LuBiO4 [P21/c] by ML-r²SCAN -> bulk modulus 145 GPa
LuCr2Te2Pt2 [R3m] by ML-r2SCAN+rVV10 -> bulk modulus 92 GPa